Machine-learning estimates for known or invented materials (not first-principles results)

According to an ML model of a learned potential, a-Si0.8Sc0.12Mg0.08O1.86 has a density of 2.4 g/cm³.
According to ML-r²SCAN+rVV10, CaNi3Sr in No. 164 has an energy of formation of 0.0 eV/atom.
At the ML-DFT-HSE06 level, a-Ge0.3Te0.2Se0.5 (remark: a learned potential made the glass) shows a predicted gap without tail states of 1.9 eV.
According to ML-r²SCAN+rVV10, Mg(0001) bonded to Al2O3(0001) (corundum type) (remark: this method failed a lab check) has a work of separation of 1.0 J/m².
At the ML-r²SCAN+rVV10 level, I41/a SrZnF4(001) on P-3m1 Ba3MgNb2O9(01-11) (remark: this method failed a lab check) shows a work of separation of 1.5 J/m².
At the ML-DFT-r2SCAN level, Al3Ta12Ti in No. 47 shows a bulk modulus of 185 GPa.
At the ML-r²SCAN+rVV10 with HSE06 band edges level, Sm on Cd's site in CdZnSe2 in Pmn21 (remark: further charges may be stable; 4f levels left out) shows a transition level above valence band (+1/0) of 1.8 eV.
At the ML-DFT-HSE06 level, CsNaSe4W in No. 11 shows a predicted band gap of 2.0 eV.